Approximate values: calculated results with some random noise added.

Using approximate DFT-r2SCAN, we find that the binding energy (positive if they attract) (N_O(0) + v_Al(-3) → N_O–v_Al(-3)) for N on O's site next to a vacancy of Al in α-Al2O3 (R-3c) (remark: N_O–v_Al can rearrange into a lower defect; v_Al can rearrange into a lower defect) is 0.3 eV.
If approximate DFT-HSE06 is used for F_O-V_O in cubic Sc2O3, the resulting binding energy (positive if they attract) (F_O(+1) + v_O(+1) → F_O–v_O(+2)) is about -0.68 eV.
What does approximate PBE0 give for the binding energy (positive if they attract) (Ca_Hf(-2) + Ta_Hf(+1) → Ca_Hf–Ta_Hf(-1)) of Ca_Hf-Ta_Hf in monoclinic HfO2 (P2_1/c)? about 0.80 eV.
When P_Si-O_i in β-Si3N4 (remark: the host may rearrange around P_Si–O_i(-3); the host may rearrange around O_i(-2)) is treated with approximate DFT-r2SCAN, the binding energy (positive if they attract) (P_Si(-1) + O_i(-2) → P_Si–O_i(-3)) is about -0.3 eV.
Result for Al on Hf's site next to Ta on Hf's site in HfZrO4 (Pc, an ordered alloy) (remark: some electrons of Al_Hf–Ta_Hf(-4) may be the host's own; Al_Hf–Ta_Hf(-4) may not be converged; some electrons of Ta_Hf(-3) may be the host's own), approximate DFT-HSE06 level, binding energy (positive if they attract) (Al_Hf(-1) + Ta_Hf(-3) → Al_Hf–Ta_Hf(-4)): about -0.6 eV.
For the binding energy (positive if they attract) (Mg_Hf(-2) + N_O(+2) → Mg_Hf–N_O(0)) of Mg_Hf-N_O in monoclinic HfO2 (P2_1/c), approximate PBE0 yields 2.00 eV.
Going by approximate PBE0, the binding energy (positive if they attract) (F_O(+1) + v_Sn(-4) → F_O–v_Sn(-3)) for F_O-V_Sn in rutile SnO2 (P4_2/mnm) (remark: F_O–v_Sn can rearrange into a lower defect; v_Sn(-4) may not be converged; v_Sn can rearrange into a lower defect) should be about 2.47 eV.
The binding energy (positive if they attract) (Li_Be(-1) + v_O(+2) → Li_Be–v_O(+1)) obtained with approximate DFT-r2SCAN for Li_Be-V_O in wurtzite BeO (P6_3mc) is about 1.9 eV.
In the case of C_N-V_N in AlN, the binding energy (positive if they attract) (C_N(0) + v_N(+3) → C_N–v_N(+3)) from approximate PBE0 is about 0.3 eV.
Approximate DFT-r2SCAN binding energy (positive if they attract) (Hf_Ga(+1) + Sn_Ga(+1) → Hf_Ga–Sn_Ga(+2)) for Hf_Ga-Sn_Ga in monoclinic Ga2O3: -0.59 eV.
The approximate DFT-r2SCAN binding energy (positive if they attract) (N_O(+5) + Y_Zr(-1) → N_O–Y_Zr(+4)) for N_O-Y_Zr in ZrSiO4 (I4_1/amd) (remark: N_O–Y_Zr(+4) may not be converged; the host may rearrange around N_O–Y_Zr(+4); N_O(+5) can rearrange into a lower defect; N_O(+5) may not be converged; the host may rearrange around N_O(+5)) is 1.62 eV.
Turning to Ta_Zr-Y_Zr in monoclinic ZrO2 (P2_1/c) (remark: the host may rearrange around Y_Zr(+1)), the approximate DFT-HSE06 binding energy (positive if they attract) (Fermi level at the host's own trapped hole's level) amounts to about 0.29 eV.
In approximate DFT-r2SCAN, the binding energy (positive if they attract) (Ca_Hf(-2) + N_O(-1) → Ca_Hf–N_O(-3)) associated with Ca_Hf-N_O in monoclinic HfO2 is about -0.2 eV.
